According to ML-r²SCAN, RbPaV2O8 (R3m) has a formation energy from the elements of -2.93 eV per atom.

According to ML-r2SCAN+rVV10, single-layer WS2 in contact with VN(100) has a Wad (unrelaxed) of 0.57 J/m².

At the ML model of a learned potential level, Si0.65Al0.28Mg0.07Ox glass shows a dens. of 2.36 g/cm³.

At the ML-r2SCAN+rVV10 level, the (001) surface of Ba2Pt6GaSn (C2/m) shows a vacuum work function of 3.39 eV.

At the ML-r2SCAN+rVV10 level, Ga4GeSe4 (I-4) (remark: without LO-TO splitting) shows a maximum zone-center phonon frequency (no LO-TO splitting) of 284 cm^-1.

At the ML-r²SCAN level, MoS3 (P-1) shows an effective mass of holes of 1.85 m0.

According to ML-r²SCAN, the (213) surface of TaFe2B2 (I4/mmm) has a vacuum work function of 4.39 eV.

According to ML-r2SCAN with HSE06 band edges, a vacancy on the As sublattice (V_{As}) in Li2HfAs2 (P-3m1) (remark: further charges may be stable) has an acceptor ionization energy (0/−) of 0.65 eV.

According to ML-r²SCAN, Co2Sb3As (Pm) has a shear modulus of 74 GPa.

According to an ML model of the study of a defect (r2SCAN, against HSE06's band edges), a H interstitial (H_{i}) in InGa3O6 (Cm) (remark: further charges may be stable) has a ΔEf of the defect at midgap under optimal growth conditions for its formation of -0.55 eV.

According to ML-r2SCAN+rVV10, Ag6Fe(SeO4)4 (P21/c) has a shear modulus of 14.4 GPa.

At the ML model of a dielectric-dependent hybrid+SOC level, the SrTiO3/Ba0.5Sr0.5Hf0.25Sn0.75O3 heterojunction on a (001) KNbO3 substrate (remark: this method failed a lab check) shows a valence band offset Ev(SrTiO3) − Ev(Ba0.5Sr0.5Hf0.25Sn0.75O3) of 0.93 eV.

According to ML-r2SCAN+rVV10, Sb(0001) [R-3m]/WS2(0001) [P6_3/mmc] (remark: this method failed a lab check) has an ideal work of separation (W_sep) of 0.29 J/m².

According to ML-r²SCAN, Ca2Zn3Cd6NiO12 (P1) has a static εr of 11.5.

According to ML-r2SCAN with HSE06's shift, amorphous N50Mo46B4 oxide (remark: a learned potential made the glass; this method failed a lab check) has a predicted Tauc band gap of 3.77 eV.

According to ML-RPBE, a (011)-oriented Tb3NiGe2 surface (Pnma) has a N adsorption energy (RPBE) of -1.68 eV.

According to ML-r2SCAN+rVV10, S0.46W0.29Se0.25 glass (remark: a learned potential made the glass) has a ΔEf of -0.58 eV per atom.

At the ML-r2SCAN with HSE06 band edges level, O incorporated on the As sublattice (O_{As}) in ZnAs2 (P4_32_12) (remark: further charges may be stable) shows a (+/0) thermodynamic transition level above the valence band edge of 0.73 eV.

At the ML-r2SCAN+rVV10 with HSE06 band edges level, Fm-3m KF(100) on Fd-3m ZnGa2O4(100), fit 2 shows a valence band offset Ev(KF) − Ev(ZnGa2O4) of -1.23 eV.

According to ML-r2SCAN, quasi-harmonic to first order, Ge2H12C10O13 (R3) has a direction-averaged linear expansion coefficient αL(300 K) computed with the r2SCAN functional of 20.2 ×10⁻⁶ K⁻¹.

According to ML-HSE06+SOC, the Ge0.96875Si0.03125/Sn heterojunction on a (110) Ge substrate (remark: this method failed a lab check) has a valence band offset Ev(Si0.03125Ge0.96875) − Ev(Sn) of -0.22 eV.

At the ML-HSE06+SOC level, the Ga0.1875Al0.8125Sb/MgSe heterojunction on a (001) Al0.8125Ga0.1875Sb substrate (remark: this method failed a lab check) shows a valence band offset Ev(Al0.8125Ga0.1875Sb) − Ev(MgSe) of 2.07 eV.

At the ML-HSE06+SOC level, In0.0625Al0.3125Ga0.625Sb/In0.3125Ga0.6875As on InAs(001) (remark: this method failed a lab check) shows a valence band offset Ev(In0.0625Al0.3125Ga0.625Sb) − Ev(In0.3125Ga0.6875As) of 0.27 eV.

At the ML-HSE level, Ta4Ti2Nb12O5 (P4mm) shows a predicted band gap Eg of 0.00 eV.